Surrogate-model predictions

| formula | theory | remark | work of separation [J/m²] |
|---|---|---|---|
| Cmcm Pd3Te2(010) on I4/mmm Pt2Si(100) | estimated r²SCAN+rVV10 | - | 2.3 |
| Fm-3m HfB12(110) on Pm-3m HoMg(110) | estimated r²SCAN+rVV10 | - | 4.1 |
| BeS(110) grown on KI(100) | estimated r²SCAN+rVV10 | - | 0.3 |
| TiB2(10-12) grown on MgSe(100) | estimated r²SCAN+rVV10 | this method failed a lab check: work of separation | 1.5 |
| Au(001) on Al-ended Ti3AlC2(0001) (312 MAX structure) | estimated r²SCAN+rVV10 | this method has passed no lab check, and failed one on pairs that react | 3.2 |
| ZrB2(10-11) grown on Co2FeAl(110) | estimated r²SCAN+rVV10 | - | 3.9 |
| Zr2Se(100) grown on RuAl(110) | estimated r²SCAN+rVV10 | - | 2.6 |
| I4/mmm WSi2(101) on Fm-3m NbN(100) | estimated r²SCAN+rVV10 | - | 2.5 |
| PdHg(101) grown on CrB4(001) | estimated r²SCAN+rVV10 | - | 2.5 |
| ZrN(100) grown on LiC(011) | estimated r²SCAN+rVV10 | this method failed a lab check: work of separation | 1.5 |
| I4/mmm HfH2(101) on P-3m1 Cs2PtC2(10-10) | estimated r²SCAN+rVV10 | this method failed a lab check: work of separation | 0.3 |
| P-3m1 La2O3(0001) on I4/mcm KN3(100) | estimated r²SCAN+rVV10 | - | 0.7 |